Si4As3S (Pm), (001) surface | ML-r2SCAN+rVV10 | surface energy: 0.15 J/m2